Pm-3m NbIr3(111) on P31c Si3N4(10-10) by ML-r2SCAN+rVV10 (remark: this method failed a lab check) -> work of separation 3.06 J/m2
TlBCl4 (space group P-42_1c, #114) by ML-r2SCAN+rVV10 -> effective mass of electrons 1.13 m_e
Sn2Ni3O7 (space group Cmc2_1, #36) by ML-r2SCAN -> effective mass of electrons 0.30 m_e
Im-3m W(111) on P3121 GeO2(10-10), fit 2 by ML-r2SCAN+rVV10 with HSE06 band edges (remark: this method failed a lab check) -> n-type Schottky barrier height 1.10 eV